Machine-learning estimates, not calculations

| Crystal | System | Functional | Migration barrier [eV] |
|---|---|---|---|
| 3C-carborundum | Cr_i migration, neutral | ML-r2SCAN | 3.16 |